Estimated by a model fitted to DFT

| Compound | Symmetry | System | Functional | Remark | Result |
|---|---|---|---|---|---|
| 4H-CSi | P6₃mc, no. 186 | O–Au defect pair (Oᵢ–Au_Si) | surrogate HSE06 | shallow levels aren't counted | (2-/3-) defect level above the top of the valence band 3.04 eV |
| α-Al₂O₃ | R3̄c, no. 167 | S–N defect pair (S_O–N_O) | surrogate HSE06 | shallow levels aren't counted | (3+/2+) defect level below the bottom of the conduction band 6.86 eV |
| 2H-Se₂W | P6₃/mmc, no. 194 | Ni–Ti defect pair (Niᵢ–Ti_W) | ML-predicted HSE06 | - | binding energy of the complex (energy cost of separating the pair) for Ti_W (q = -2) + Niᵢ (q = +1) ⇌ (Ti_W-Niᵢ) (q = -1) 1.03 eV |
| zircon-type O₄SiZr | - | migration of the C_O–V_O pair, q=+2 | ML-r2SCAN | - | migration barrier 2.08 eV |